Surrogate-model predictions

C-type yttria, complex formed by a Fe interstitial defect and W substituting for Y (Fe_i–W_Y) by ML-predicted HSE06 (remark: shallow levels aren't counted) → trap level Et − Ev (+2/+1) 3.38 eV